# Machine-learning estimates for materials that may not exist (not first-principles results)

Within an ML model of a dielectric-dependent hybrid + SOC, the β-Al₀.₇₅In₀.₅Ga₀.₇₅O₃/β-Al₀.₂₅In₀.₅Ga₁.₂₅O₃ heterojunction on β-Ga₂O₃(001) (remark: this method failed a lab check) is found to have a conduction-band offset (second layer minus the first layer) of -0.2 eV.

the PbTi₀.₅Zr₀.₅O₃/PbTiO₃ heterojunction on KTaO₃(001) was studied in an ML model of a dielectric-dependent hybrid + SOC (remark: this method failed a lab check), where its conduction-band offset (second layer minus the first layer) equals -0.6 eV.

BaTiO3/PbZr0.5Sn0.5O3 on Ba0.5Sr0.5Zr0.75Ti0.25O3(001) was studied in an ML model of a dielectric-dependent hybrid + SOC (remark: this method failed a lab check), where its conduction-band offset (second layer minus the first layer) equals 0.6 eV.

Within an ML model of a dielectric-dependent hybrid + SOC, the β-Al₁.₂₅In₀.₂₅Ga₀.₅O₃/β-In₀.₂₅Al₀.₇₅GaO₃ heterojunction on β-Al₀.₂₅Ga₁.₇₅O₃(2̄01) (remark: this method failed a lab check) is found to have a conduction-band offset (second layer minus the first layer) of -0.3 eV.

Within an ML model of a dielectric-dependent hybrid + SOC, the BiScO₃/PbSnO₃ heterojunction on BiScO₃(001) (remark: this method failed a lab check) is found to have a conduction-band offset (second layer minus the first layer) of -0.6 eV.

the La₀.₅Y₀.₅Al₀.₇₅Sc₀.₂₅O₃/BiGa₀.₅Al₀.₅O₃ heterojunction on BiScO₃(001) was studied in an ML model of a dielectric-dependent hybrid + SOC (remark: this method failed a lab check), where its conduction-band offset (second layer minus the first layer) equals -2.7 eV.

the Ba₀.₅Ca₀.₅Hf₀.₂₅Sn₀.₇₅O₃/LaScO₃ heterojunction on LaIn₀.₅Lu₀.₅O₃(001) was studied in an ML model of a dielectric-dependent hybrid + SOC (remark: this method failed a lab check), where its conduction-band offset (second layer minus the first layer) equals 2.0 eV.

the β-Ga₁.₇₅In₀.₂₅O₃/β-Ga₀.₇₅Al₁.₂₅O₃ heterojunction on β-Al₀.₇₅Ga₁.₂₅O₃(001) was studied in an ML model of a dielectric-dependent hybrid + SOC (remark: this method failed a lab check), where its conduction-band offset (second layer minus the first layer) equals 1.4 eV.

the BiScO₃/Sr₀.₅Ba₀.₅TiO₃ heterojunction on Ba₀.₅Sr₀.₅TiO₃(001) was studied in an ML model of a dielectric-dependent hybrid + SOC (remark: this method failed a lab check), where its conduction-band offset (second layer minus the first layer) equals -0.9 eV.

the β-Al₀.₂₅In₀.₅Ga₁.₂₅O₃/β-Ga₁.₇₅In₀.₂₅O₃ heterojunction on β-Ga₂O₃(001) was studied in an ML model of a dielectric-dependent hybrid + SOC (remark: this method failed a lab check), where its conduction-band offset (second layer minus the first layer) equals 0.0 eV.

the BiInO₃/PbSnO₃ heterojunction on PbSnO₃(001) was studied in an ML model of a dielectric-dependent hybrid + SOC (remark: this method failed a lab check), where its conduction-band offset (second layer minus the first layer) equals -0.6 eV.

Within an ML model of a dielectric-dependent hybrid + SOC, La0.5Y0.5ScO3/La0.5Bi0.5InO3 on LaGaO3(001) (remark: this method failed a lab check) is found to have a conduction-band offset (second layer minus the first layer) of -1.6 eV.